Estimates for ideal, clean interfaces

We ran ML-predicted r2SCAN+rVV10 on hexagonal Mg(101̄1) covered by tetragonal Ti₄O₅(101) and found that its work of separation (WoS) is 2.01 J/m².
We ran ML-predicted r2SCAN+rVV10 on cubic Lu₂Ti₂O₇(110) covered by B1 HoN(100) and found that its work of separation (WoS) is 1.18 J/m².
We ran ML-predicted r2SCAN+rVV10 on Fm-3m Ag(100) on I4/mcm Co2B(110) and found that its work of separation (WoS) is 2.86 J/m².
When monoclinic Nb₂Se(001) covered by trigonal Ti₂O(011̄1) is calculated with ML-predicted r2SCAN+rVV10, the work of separation (WoS) is 1.97 J/m².
We ran ML-predicted r2SCAN+rVV10 on P21/m ZrTe3(001) on Cmcm FeAl6(111) and found that its work of separation (WoS) is 0.78 J/m².
We ran ML-predicted r2SCAN+rVV10 on Fm-3m Ir(100) on P-6m2 ZrTe(11-20) and found that its work of separation (WoS) is 3.66 J/m².
When Pn-3m Cu2O(110) on Fd-3m Gd2Sn2O7(110) is calculated with ML-predicted r2SCAN+rVV10, the work of separation (WoS) is 1.32 J/m².
When Fd-3m ScNi2(111) on P6/mmm TaB2(0001) is calculated with ML-predicted r2SCAN+rVV10, the work of separation (WoS) is 5.09 J/m².
When cubic ZnSe(110) covered by double perovskite Ca₃WO₆(001) is calculated with ML-predicted r2SCAN+rVV10, the work of separation (WoS) is 1 J/m².
We ran ML-predicted r2SCAN+rVV10 on monoclinic Zn₃Mo₂O₉(001) covered by rhombohedral PtTe(0001) (remark: this method failed a lab check: work of separation) and found that its work of separation (WoS) is 0.3 J/m².
We ran ML-predicted r2SCAN+rVV10 on I4/mmm Bi2O2Se(101) on R-3m NaInS2(10-11) and found that its work of separation (WoS) is 0.64 J/m².
We ran ML-predicted r2SCAN+rVV10 on PdSi(111) with a Bi(0001) overlayer (remark: this method has passed no lab check, and failed one on pairs that react) and found that its interfacial cleavage energy is 1 J/m².
When W-ended W₂B(001) with an AgMg(110) overlayer is calculated with ML-predicted r2SCAN+rVV10 (remark: this method has passed no lab check, and failed one on pairs that react), the interfacial cleavage energy is 3.25 J/m².
When D0a Cu₃Al(001) covered by orthorhombic YGe₃(010) is calculated with ML-predicted r2SCAN+rVV10, the work of separation (WoS) is 2.69 J/m².
We ran ML-predicted r2SCAN+rVV10 on matlockite-type CaHBr(001) covered by cubic LuMg(111) (remark: this method failed a lab check: work of separation) and found that its work of separation (WoS) is 0.36 J/m².
We ran ML-predicted r2SCAN+rVV10 on Ccce AuSn4(010) on Fm-3m NdTe(100) and found that its work of separation (WoS) is 1.21 J/m².